# Values estimated by a neural network for real and hypothetical materials (not calculations)

PbMn₃O(PO₄)₃ (#11) by ML-r2SCAN+U → bulk/shear modulus ratio 2.29
In₂IrAl (#194) by ML-r2SCAN → bulk/shear modulus ratio 2.64
Ti₄B₄CN (#166) by ML-r2SCAN → bulk/shear modulus ratio 1.163
Ge₈SeS₇I₈ (#1) by ML-r2SCAN+rVV10 → bulk/shear modulus ratio 1.84
AlV7O19 (P-6c2) by ML-r2SCAN → bulk/shear modulus ratio 1.70
Sc3BaAl2Sn3 (P-62m) by ML-r2SCAN → bulk/shear modulus ratio 1.74
Ti₆Ga₃Pd₂S₁₃ (#99) by ML-r2SCAN → bulk/shear modulus ratio 2.08
Gd₃V₆AuO₁₅ (#8) by ML-r2SCAN → bulk/shear modulus ratio 2.68
YIr₂Ge₂ (#139) by ML-r2SCAN → bulk/shear modulus ratio 1.96
U₃Ta₂SbO₁₅ (#38) by ML-r2SCAN → bulk/shear modulus ratio 2.25
AgTePdI (#51) by ML-r2SCAN+rVV10 → bulk/shear modulus ratio 3.36
TiCoAl₅ (#123) by ML-r2SCAN → bulk/shear modulus ratio 1.44
Mo₃SiO₆ (#148) by ML-r2SCAN → bulk/shear modulus ratio 2.28
Nb₂NiIr₃Si₄ (#115) by ML-r2SCAN → bulk/shear modulus ratio 2.97
ScHf₂NbGe₈ (#44) by ML-r2SCAN → bulk/shear modulus ratio 1.45
KCaAl₂Co₂F₁₃ (#2) by ML-r2SCAN → bulk/shear modulus ratio 1.73
Ti₄Al₃Zn₅Fe₅Si (#65) by ML-r2SCAN → bulk/shear modulus ratio 1.81
CaAg₃Pb₄O₁₂ (#204) by ML-r2SCAN+U → bulk/shear modulus ratio 3.03
NaScS₂ (#156) by ML-r2SCAN → bulk/shear modulus ratio 1.76
MnSm2O6 (P42/mnm) by ML-r2SCAN+U → bulk/shear modulus ratio 2.79
YTa₁₂Nb₁₀Al₃Cu₂ (#71) by ML-r2SCAN → bulk/shear modulus ratio 3.36
Sc3Bi7Sn4 (C2/m) by ML-r2SCAN → bulk/shear modulus ratio 2.46
Ca₂NiCuSc (#44) by ML-r2SCAN → bulk/shear modulus ratio 2.23
Rh2YCoSi (Cmcm) by ML-r2SCAN → bulk/shear modulus ratio 2.71
W₂Mn₃Si (#166) by ML-r2SCAN → bulk/shear modulus ratio 1.49
AgScS₂ (#156) by ML-r2SCAN → bulk/shear modulus ratio 3.71
CaPbS₂ (#11) by ML-r2SCAN+rVV10 → bulk/shear modulus ratio 1.80
ThAgSn₂Pt₄ (#10) by ML-r2SCAN → bulk/shear modulus ratio 3.76
Ra2SnSb5 (Cm) by ML-r2SCAN+rVV10 → bulk/shear modulus ratio 2.20
MgOsO₃ (#62) by ML-r2SCAN → bulk/shear modulus ratio 2.39
F₂Pt₄CuGe₃ (#115) by ML-r2SCAN → bulk/shear modulus ratio 5.47
Zr₆TaCu₇Rh₈ (#66) by ML-r2SCAN → bulk/shear modulus ratio 3.05